# Output of a DFT surrogate for known or invented materials

When Sr2BeZnO4 (space group Cmcm) is calculated with ML-r2SCAN, the Debye temperature from the first moment of the phonon density of states is 664 K.

We ran ML-r2SCAN+rVV10 on monoclinic C8H8CaN2O6 (space group P21/c) and found that its B/G ratio is 2.26.

When Cs2SiSe2 (space group Immm) is calculated with ML-r2SCAN, the r2SCAN band gap without spin-orbit coupling is 1.59 eV.

When hexagonal Nb2O5 (space group P63/mmc) is calculated with ML-r2SCAN+rVV10, the average volume per atom is 15.2 Å3/atom.

We ran ML-r2SCAN on orthorhombic RbSrNb2O6F(001) (space group Immm) and found that its predicted surface gap is 2.37 eV.

When monoclinic Mn6Nb3Ga4Ni3O21 (space group Cc) is calculated with ML-r2SCAN shifted to the HSE06 gap, the direct absorption edge (α = 1 μm⁻¹) is 2.54 eV.

When orthorhombic LiSr3Tl (space group Cmcm) is calculated with ML-r2SCAN+rVV10, the g(E_F) is 0.598 per eV per atom.

We ran ML-r2SCAN on hexagonal V4ZnC2S (space group P-6m2) and found that its mean sound velocity v_m is 4.99 km/s.